# Values estimated by a neural network

ML-r2SCAN with HSE06 band edges run on Rh2Sn on Ge(111) (remark: this method failed a lab check) finished: Schottky barrier height for electrons = 0.68 eV